ML estimates for possibly hypothetical materials (not calculations)

formula, space group, theory, result
Hf2PtP, P21/m, ML-r2SCAN meta-GGA, interband ε2 at 2 eV 14.3
Ba₃V₂O₈(0001) (R3̄m) covered by Zr(0001) (P6₃/mmc), -, ML-r²SCAN+rVV10, shortest interatomic distance across the interface 2.14 Å
Mg₁₂Cd₂In₃₅As₆Rh₉, F4̄3m, ML-r2SCAN meta-GGA, mean atomic volume 22.6 Å³ per atom
TaRh₂Sn₂, P4/mbm, ML-r2SCAN meta-GGA, minimum Drude plasma frequency over polarization directions 2.12 eV
Rb2MnF6, P63mc, ML-r²SCAN+U, largest frequency gap in the phonon band structure 181 cm⁻¹
Ca2RhNbO6, C2/m, ML-r2SCAN meta-GGA, band gap pressure coefficient 13 meV/GPa
TiTaRuSc, P4mm, ML-r2SCAN meta-GGA, reflectance at 450 nm 51.4 %
Ce₃Pd₄H₁₂, Im3̄m, ML-r2SCAN meta-GGA, interband ε2 at 0.75 eV 27.8